Estimates for ideal, clean interfaces

rhombohedral Ni$_{3}$Se$_{2}$(01-12) on cubic Fe(110) was studied in ML-predicted r2SCAN+rVV10, where its ideal work of separation equals 2.38 J/m2.